Output of a DFT surrogate for materials that may not exist (not first-principles results)

ML-r2SCAN with hybrid band edges run on a-Hf0.7Ta0.3O2.15/GaSb interface (remark: a learned potential made the glass; this method failed a lab check) finished: electron barrier = 1.92 eV